Surrogate-model predictions

{"formula": "film of Ni(001) on SnO2(100)", "xc": "estimated r2SCAN+rVV10", "remark": "this method failed a lab check: a work of adhesion's change between two substrates", "work of interfacial separation per unit area [J/m^2]": 2.16}
{"formula": "α-Ti3AlC2(0001) on top of hexagonal Zn(0001)", "xc": "estimated r2SCAN+rVV10", "interface separation energy [J/m^2]": 3.16}
{"formula": "film of Ce(001) on C-terminated Ti3AlC(001)", "xc": "estimated r2SCAN+rVV10", "remark": "this method has passed no lab check, and failed one on pairs that react", "work of interfacial separation per unit area [J/m^2]": 2.52}
{"formula": "Im-3m Li(100) on Pm-3n Cr3Si(100)", "xc": "estimated r2SCAN+rVV10", "interface separation energy [J/m^2]": 2.11}
{"formula": "Fm-3m TiC(100) on R3c LiNbO3(11-20)", "xc": "estimated r2SCAN+rVV10", "remark": "this method failed a lab check: work of separation", "interface separation energy [J/m^2]": 1.56}
{"formula": "I-42d CuGaS2(110) on F-43m ZnTe(110)", "xc": "estimated r2SCAN+rVV10", "interface separation energy [J/m^2]": 0.22}
{"formula": "P63/mmc NbSe2(0001) on P42/nmc ZrO2(100)", "xc": "estimated r2SCAN+rVV10", "remark": "this method failed a lab check: work of separation", "interface separation energy [J/m^2]": 0.51}
{"formula": "TiO2(101) [I41/amd] on top of PuBr3-type DyCl3(001)", "xc": "estimated r2SCAN+rVV10", "interface separation energy [J/m^2]": 0.28}
{"formula": "hexagonal close-packed Os(10-10) on top of tetragonal BAsO4(100)", "xc": "estimated r2SCAN+rVV10", "remark": "this method failed a lab check: work of separation", "interface separation energy [J/m^2]": 1.86}
{"formula": "hexagonal Mg(10-11) on top of trigonal GeO2(10-10)", "xc": "estimated r2SCAN+rVV10", "remark": "this method failed a lab check: work of separation", "interface separation energy [J/m^2]": 3.18}
{"formula": "P4/mmm MnIr(112) on I-42d AgAlS2(110)", "xc": "estimated r2SCAN+rVV10", "remark": "this method failed a lab check: work of separation", "interface separation energy [J/m^2]": 2.04}
{"formula": "P213 CoSi(111) on Pm-3m ZrIr3(111)", "xc": "estimated r2SCAN+rVV10", "interface separation energy [J/m^2]": 4.26}
{"formula": "cubic YPd3(111) on top of cubic YH2(111)", "xc": "estimated r2SCAN+rVV10", "interface separation energy [J/m^2]": 2.12}
{"formula": "film of Zn(0001) on MgAl2O4(001)", "xc": "estimated r2SCAN+rVV10", "remark": "this method failed a lab check: a work of adhesion's change between two substrates", "work of interfacial separation per unit area [J/m^2]": 0.43}
{"formula": "Im-3m Fe(111) on P213 PdGa(111)", "xc": "estimated r2SCAN+rVV10", "interface separation energy [J/m^2]": 3.93}
{"formula": "Im-3m V(110) on Fd-3m ZrW2(110)", "xc": "estimated r2SCAN+rVV10", "interface separation energy [J/m^2]": 5.11}
{"formula": "rhombohedral PdCoO2(0001) on top of tetragonal Bi2O2Se(103)", "xc": "estimated r2SCAN+rVV10", "remark": "this method failed a lab check: work of separation", "interface separation energy [J/m^2]": 2.5}
{"formula": "hexagonal Re(10-10) on top of MoSi2-type OsAl2(001)", "xc": "estimated r2SCAN+rVV10", "remark": "this method failed a lab check: work of separation", "interface separation energy [J/m^2]": 3.85}
{"formula": "Im-3m Ta(110) on Pnma PrScO3(001)", "xc": "estimated r2SCAN+rVV10", "remark": "this method failed a lab check: work of separation", "interface separation energy [J/m^2]": 2.45}
{"formula": "cubic CeO2(111) on top of orthorhombic perovskite YScO3(001)", "xc": "estimated r2SCAN+rVV10", "interface separation energy [J/m^2]": 1.31}
{"formula": "orthorhombic NiGe(101) on top of cubic MgAg(100)", "xc": "estimated r2SCAN+rVV10", "interface separation energy [J/m^2]": 2.33}
{"formula": "film of TiAl(101) on WO2(111)", "xc": "estimated r2SCAN+rVV10", "remark": "this method has passed no lab check, and failed one on pairs that react", "work of interfacial separation per unit area [J/m^2]": 3}
{"formula": "cubic V3Ge(110) on top of hexagonal MoP(10-10)", "xc": "estimated r2SCAN+rVV10", "interface separation energy [J/m^2]": 4.61}
{"formula": "orthorhombic Cu3Sn(100) on top of hexagonal Ti3Se4(10-10)", "xc": "estimated r2SCAN+rVV10", "interface separation energy [J/m^2]": 1.2}